Approximate values: calculated results with some random noise added.

Based on approximate r2SCAN with HSE06 band edges, the Schottky barrier to the conduction band for a TiB contact to SiGe (100) (remark: this method failed its lab check) is estimated at about 0.40 eV.
Here the dopant segregation energy (interface minus Si bulk) for Si0.5Ge0.5 on (110) Si with Ga substitution for either Ge or Si at the interface (1.19×10¹⁴/cm²) (remark: the alloy is an ordered stand-in) is given by approximate r²SCAN as -0.27 eV.
With exchange and correlation described by approximate r²SCAN, the upper limit of the migration energy for three-dimensional diffusion for Si migration by the interstitial mechanism in WS2 (P63/mmc, bulk 2H, charge 0) is 2.48 eV.
Modelling the S-S pair (S_O–S_O) in monoclinic hafnium dioxide (P2_1/c) (remark: the host may rearrange around S_O–S_O(+8); S_O–S_O(+8) may not be converged; a level of S_O–S_O may be missing) with approximate HSE, one finds that the metastable (+8/+7) thermodynamic transition level below the conduction band edge is 4.4 eV.
Within approximate HSE06 (Ansatz, unrelaxed, k points: 2), the change in electron Schottky barrier height for Al substituting for Si in plane 3 (site 1, 4 Si neighbors) at the a-Ti0.50Si0.50/Si interface, sample 11 comes to 0.48 eV.
Our approximate r2SCAN+rVV10 with HSE06 band edges estimate of the valence-band edge of BaCO3 above that of Ba4Ta2O9 for the BaCO3 (001)/Ba4Ta2O9 (0001) heterojunction is -0.96 eV.
According to approximate HSE, the (−1/−3) thermodynamic transition level above the valence band edge for La on Zr's site next to Mg on Zr's site in monoclinic ZrO2 (P21/c) (remark: the host may rearrange around La_Zr–Mg_Zr(-1)) equals about 2.43 eV.
Here the metastable (+1/0) thermodynamic transition level above the valence band edge for N on O's site next to interstitial H in monoclinic ZrO2 (P21/c) is given by approximate HSE as about 1.5 eV.
Property: Schottky barrier to the valence band; system: CuAl (001) deposited on SrHCl (001) (remark: this method failed a lab check: a barrier's change between two metals on one substrate); approximate r2SCAN+rVV10 with HSE06 band edges value: about 3.50 eV.
Q: What is the approximate r2SCAN+rVV10 with HSE06 band edges conduction-band edge of InOBr above that of MgCl2 for an InOBr/MgCl2 heterobilayer? A: about -2.5 eV.
Approximate r²SCAN | interstitial Ca (Ca_i) diffusion in hexagonal lanthanum(III) oxide (+2 charge state) | upper limit of the migration energy for three-dimensional diffusion | 2.43 eV
Applied to the H-F pair (H_i–F_O) in zircon-type hafnium orthosilicate, approximate r²SCAN gives the (+2/0) thermodynamic transition level above the valence band edge as 2.85 eV.
For the Schottky barrier to the valence band of a TiSe contact to 6H-SiC (000-1) (remark: this method failed its lab check), approximate r2SCAN with HSE06 band edges yields 1.76 eV.
Method: approximate r²SCAN; property: (0/−2) thermodynamic transition level above the valence band edge; structure: the Ge-Ge pair (Ge_Zr–Ge_Zr) in monoclinic zirconium oxide (P2_1/c); value: about 3.06 eV.
The value we adopt for the approximate r²SCAN segregation energy normalized by the number of defects of a Σ3 (111) twin boundary in iridium with sulfur replacing the host atom at one spacious site per 3 boundary unit cells is about -0.45 eV.
